Estimates from a network trained on simulations for possibly hypothetical materials:

[ML-r²SCAN] InPt₂Sr₆ in Immm, #71: states at Fermi level = 0.61 per eV per atom